# Surrogate-model predictions

## amorphous Si86Sc9Y5 oxide
ML-HSE06 hybrid DFT results
remark: a learned potential made the glass
estimated Eg (with band tails): 6.03 eV

## melt-quenched amorphous Cu–Si–Sb–Se (21 at.% Cu, 9 at.% Si, 9 at.% Sb and 61 at.% Se)
ML-HSE06 hybrid DFT results
remark: a learned potential made the glass
estimated Eg (without band tails): 2.08 eV

## melt-quenched amorphous As–Sb–Te (8 at.% As, 34 at.% Sb and 58 at.% Te)
ML-r2SCAN+D3 results
remark: a learned potential made the glass
estimated Eg (without band tails): 0.96 eV

## melt-quenched amorphous Ge–Si–As (37 at.% Ge, 4 at.% Si and 59 at.% As)
ML-r2SCAN+D3 results
remark: a learned potential made the glass
estimated Eg (without band tails): 1.34 eV

## amorphous As83Sr17 oxide
ML-HSE06 hybrid DFT results
remark: a learned potential made the glass
estimated Eg (with band tails): 4.28 eV

## melt-quenched amorphous Ge–Te–Se–S (8 at.% Ge, 9 at.% Te, 15 at.% Se and 68 at.% S)
ML-HSE06 hybrid DFT results
remark: a learned potential made the glass
estimated Eg (without band tails): 2.54 eV

## melt-quenched amorphous Sc0.63Te0.32Y0.05Ox
ML-r2SCAN meta-GGA results
remark: a learned potential made the glass
estimated Eg (with band tails): 3.06 eV

## amorphous As96Sc4 oxide
ML-r2SCAN meta-GGA results
remark: a learned potential made the glass
estimated Eg (with band tails): 3.23 eV

## melt-quenched amorphous silicon aluminum oxynitride (Si0.5Al0.5O0.949N0.534)
ML-HSE06 hybrid DFT results
remark: a learned potential made the glass
estimated Eg (with band tails): 4.39 eV

## melt-quenched amorphous Sb–Se (16 at.% Sb and 84 at.% Se)
ML-r2SCAN+D3 results
remark: a learned potential made the glass
estimated Eg (without band tails): 1.17 eV

## melt-quenched amorphous Ga–Te–Se–S (16 at.% Ga, 11 at.% Te, 70 at.% Se and 3 at.% S)
ML-HSE06 hybrid DFT results
remark: a learned potential made the glass
estimated Eg (without band tails): 1.65 eV

## amorphous Si86Y14 oxide
ML-r2SCAN meta-GGA results
remark: a learned potential made the glass
estimated Eg (with band tails): 4.92 eV

## amorphous Si61Al39 oxynitride with 36% N
ML-r2SCAN meta-GGA results
remark: a learned potential made the glass
estimated Eg (with band tails): 3.58 eV

## melt-quenched amorphous silicon aluminum oxynitride (Si0.66Al0.34O1.519N0.207)
ML-HSE06 hybrid DFT results
remark: a learned potential made the glass
estimated Eg (with band tails): 5.02 eV

## melt-quenched amorphous Ge–Sb–Te–S (23 at.% Ge, 6 at.% Sb, 53 at.% Te and 18 at.% S)
ML-r2SCAN+D3 results
remark: a learned potential made the glass
estimated Eg (without band tails): 1.11 eV

## melt-quenched amorphous Si0.33Ti0.27Sc0.21Mg0.19Ox
ML-HSE06 hybrid DFT results
remark: a learned potential made the glass
estimated Eg (with band tails): 4.55 eV